Surrogate-model predictions (not calculations):

With ML-r²SCAN+rVV10 with HSE06 band edges, we obtain for rhombohedral RbNdO₂(101̄4) grown on tetragonal LaOF(100) (remark: 4f levels left out) a conduction band offset (RbNdO₂ relative to LaOF) of -1.12 eV.
With ML-r²SCAN+rVV10 with HSE06 band edges, we obtain for hexagonal Na₃P(0001) grown on rhombohedral Y₆WO₁₂(101̄1) a conduction band offset (Na₃P relative to Y₆WO₁₂) of -0.13 eV.
Calculations on perovskite CaSnO₃(100) grown on orthorhombic Sc₂S₃(001) with ML-r²SCAN+rVV10 with HSE06 band edges yield a conduction band offset (CaSnO₃ relative to Sc₂S₃) of -0.02 eV.
With ML-r²SCAN+rVV10 with HSE06 band edges, we obtain for tetragonal Cu₂ZnGeSe₄(001) grown on cubic SrZrO₃(100) a conduction band offset (Cu₂ZnGeSe₄ relative to SrZrO₃) of -2.55 eV.
Calculations on cubic SrO(100) grown on cubic Cu₃VS₄(100) with ML-r²SCAN+rVV10 with HSE06 band edges yield a conduction band offset (SrO relative to Cu₃VS₄) of 2.31 eV.
Calculations on cubic Ge(100) grown on tetragonal SrS₂(112), coincidence cell 2 with ML-r²SCAN+rVV10 with HSE06 band edges yield a conduction band offset (Ge relative to SrS₂) of -0.56 eV.
With ML-r²SCAN+rVV10 with HSE06 band edges, we obtain for Im-3 CoSb3(110) on Fd-3m Ge(111) a conduction band offset (CoSb₃ relative to Ge) of -0.10 eV.
With ML-r²SCAN+rVV10 with HSE06 band edges, we obtain for rock-salt KI(110) grown on hexagonal PbI₂(0001) [4H polytype] a conduction band offset (KI relative to PbI₂) of 2.97 eV.
Calculations on tetragonal CsN₃(100) grown on trigonal SiO₂(101̄0), coincidence cell 3 with ML-r²SCAN+rVV10 with HSE06 band edges yield a conduction band offset (CsN₃ relative to SiO₂) of -0.02 eV.
Calculations on cubic Xe(111) grown on orthorhombic Bi₂S₃(100) with ML-r²SCAN+rVV10 with HSE06 band edges yield a conduction band offset (Xe relative to Bi₂S₃) of 3.29 eV.
With ML-r²SCAN+rVV10 with HSE06 band edges, we obtain for tetragonal Ca₂ZnN₂(001) grown on tetragonal AgGaS₂(101), coincidence cell 2 a conduction band offset (Ca₂ZnN₂ relative to AgGaS₂) of 0.61 eV.
Calculations on cubic SrO(100) grown on α-Mg₃Sb₂(0001) with ML-r²SCAN+rVV10 with HSE06 band edges yield a conduction band offset (SrO relative to Mg₃Sb₂) of 0.91 eV.
Calculations on F-43m ZnSe(110) on Pnma P2O5(100) with ML-r²SCAN+rVV10 with HSE06 band edges yield a conduction band offset (ZnSe relative to P₂O₅) of -0.03 eV.
With ML-r²SCAN+rVV10 with HSE06 band edges, we obtain for hexagonal BeO(0001)B grown on tetragonal Ba₂HfS₄(001) a conduction band offset (BeO relative to Ba₂HfS₄) of 5.53 eV.
With ML-r²SCAN+rVV10 with HSE06 band edges, we obtain for orthorhombic antiperovskite Ba₃GeO(010) grown on tetragonal CuAlS₂(101) a conduction band offset (Ba₃GeO relative to CuAlS₂) of -0.43 eV.
With ML-r²SCAN+rVV10 with HSE06 band edges, we obtain for hexagonal Si₃N₄(101̄0) grown on tetragonal CdAs₂(110) a conduction band offset (Si₃N₄ relative to CdAs₂) of 3.39 eV.
With ML-r²SCAN+rVV10 with HSE06 band edges, we obtain for cubic KMgF₃(110) grown on tetragonal Ba₂ZnN₂(001) a conduction band offset (KMgF₃ relative to Ba₂ZnN₂) of 0.47 eV.
Calculations on trigonal SnSe₂(0001) grown on SrAs₆(001) (Fddd) with ML-r²SCAN+rVV10 with HSE06 band edges yield a conduction band offset (SnSe₂ relative to SrAs₆) of -0.50 eV.
With ML-r²SCAN+rVV10 with HSE06 band edges, we obtain for c-BN(110) grown on orthorhombic Zn₂SnO₄(100) [spinel (110)], coincidence cell 2 a conduction band offset (BN relative to Zn₂SnO₄) of 3.53 eV.
Calculations on cubic CsCl(110) grown on tetragonal BaTiO₃(100), coincidence cell 2 with ML-r²SCAN+rVV10 with HSE06 band edges yield a conduction band offset (CsCl relative to BaTiO₃) of 2.90 eV.
Calculations on cation-ordered rock-salt Li₃NbO₄(100) grown on sodalite-type Ca₄Al₆O₁₃(100), coincidence cell 2 with ML-r²SCAN+rVV10 with HSE06 band edges yield a conduction band offset (Li₃NbO₄ relative to Ca₄Al₆O₁₃) of -0.26 eV.
Calculations on orthorhombic LaYO₃(001) grown on tetragonal NbO₂(100) with ML-r²SCAN+rVV10 with HSE06 band edges yield a conduction band offset (LaYO₃ relative to NbO₂) of 2.30 eV.
With ML-r²SCAN+rVV10 with HSE06 band edges, we obtain for hexagonal ZnO(0001)A grown on monoclinic Ba₂Bi₂O₅(100) a conduction band offset (ZnO relative to Ba₂Bi₂O₅) of -0.87 eV.
With ML-r²SCAN+rVV10 with HSE06 band edges, we obtain for trigonal Hf₂N₂S(011̄1) grown on cubic BaSnO₃(110), coincidence cell 3 a conduction band offset (Hf₂N₂S relative to BaSnO₃) of 1.89 eV.
With ML-r²SCAN+rVV10 with HSE06 band edges, we obtain for antifluorite K₂S(110) grown on monoclinic Nb₂O₅(100) a conduction band offset (K₂S relative to Nb₂O₅) of 1.44 eV.
Calculations on orthorhombic Sr₂SnS₄(100) grown on orthorhombic Ca₂Si(011) with ML-r²SCAN+rVV10 with HSE06 band edges yield a conduction band offset (Sr₂SnS₄ relative to Ca₂Si) of -0.04 eV.
Calculations on C2/c BiO2(100) on P213 RuSi(100) with ML-r²SCAN+rVV10 with HSE06 band edges yield a conduction band offset (BiO₂ relative to RuSi) of -0.20 eV.
Calculations on Pm-3m CsCl(110) on Cmc21 Rb2S3(100) with ML-r²SCAN+rVV10 with HSE06 band edges yield a conduction band offset (CsCl relative to Rb₂S₃) of 1.95 eV.
Calculations on trigonal CaZn₂P₂(0001) grown on orthorhombic CaB₂O₄(001) with ML-r²SCAN+rVV10 with HSE06 band edges yield a conduction band offset (CaZn₂P₂ relative to CaB₂O₄) of -1.88 eV.
Calculations on cubic RbI(100) grown on tetragonal AlGaAs₂(100) [zincblende (110)] with ML-r²SCAN+rVV10 with HSE06 band edges yield a conduction band offset (RbI relative to AlGaAs₂) of 1.17 eV.
Calculations on cubic Rb₂Te(111) grown on rhombohedral GeTe(112̄0) with ML-r²SCAN+rVV10 with HSE06 band edges yield a conduction band offset (Rb₂Te relative to GeTe) of 1.65 eV.
With ML-r²SCAN+rVV10 with HSE06 band edges, we obtain for orthorhombic Ag₅SbS₄(010) grown on trigonal ZrS₂(0001) a conduction band offset (Ag₅SbS₄ relative to ZrS₂) of 0.27 eV.